A machine-learned model estimated all of the following values to approximate the stated functional; they are not calculations or measurements. Some random noise has been added.

Turning to the 1NN complex of an extra Pd atom between lattice sites with the Cl_Se substitutional defect in zinc-blende ZnSe, the ML-HSE06 defect-pair binding energy (all species neutral, positive for attraction) amounts to about 1.15 eV.
According to ML-HSE06, the binding energy (energy released when two neutral defects form a neutral pair) for substitutional Nb on the In site and the Au interstitial side by side in InGaZnO4 (P2/m) equals 0.7 eV.
Q: What is the ML-HSE06 pair dissociation energy (energy needed to split the neutral pair into isolated neutral defects) for interstitial Nb with Zn at a site normally held by W as its nearest neighbour in bulk 2H-WS2? A: 2.5 eV.
In the case of P occupying one Y site and an extra Mo atom between lattice sites on neighbouring sites in Y2O3 (Ia-3) (remark: all defects neutral), the pair binding energy from ML-HSE06 is 2.9 eV.
System: one Pd atom in place of a host Mo atom immediately neighbouring substitutional La on the Mo site in monolayer MoS2 (remark: all defects neutral); functional: ML-HSE06; pairwise binding energy: 1.1 eV.
The table lists the ML-HSE06 neutral binding energy (referenced to the two isolated neutral defects, positive if pairing is favoured) for Cu occupying one Te site as a nearest neighbour of an extra vanadium atom on the monolayer in monolayer MoTe2 as 1.0 eV.
In this work, the pair stabilization energy (energy saved by combining two neutral defects into a neutral complex) for a pair of adjacent defects in zinc-blende GaSb comprising one F atom in an interstitial position and an interstitial S atom at the ML-HSE06 level is 0.88 eV.
Within the ML-HSE06 approximation, the defect-pair binding energy (all species neutral, positive for attraction) for the centre in 3C-SiC resulting from the capture of Fe at an interstitial site by the C monovacancy takes the value about 4.2 eV.
Question: For a single B interstitial next to interstitial Ni in bixbyite In2O3, what is the binding energy (separated minus paired, all defects neutral) in ML-HSE06? Answer: about 0.7 eV.
Question: For the 1NN complex of Se on the O sublattice with the Ni_i defect in tetragonal SrTiO3, what is the neutral-pair binding energy (positive when the pair is more stable than its separate neutral parts) in ML-HSE06? Answer: 0.5 eV.
The predicted neutral complex binding energy for P occupying one Al site immediately neighbouring vanadium at an interstitial site in θ-Al2O3, using ML-HSE06, is 3.2 eV.
[ML-HSE06] The pair stabilization energy (energy saved by combining two neutral defects into a neutral complex) for one Ti atom in place of a host Zn atom and an extra Cu atom between lattice sites in adjacent positions in the wurtzite ZnO lattice is 0.3 eV.
With ML-HSE06, the defect binding energy (pair and separate parts all uncharged, positive means bound) for In occupying one Zn site in the first coordination shell of H substituting for Te in ZnTe (F-43m) is 1.1 eV.
We consider the Hf interstitial and Bi substituting for S side by side in zinc-blende ZnS, for which the ML-HSE06 binding energy (energy released when two neutral defects form a neutral pair) is 3.6 eV.
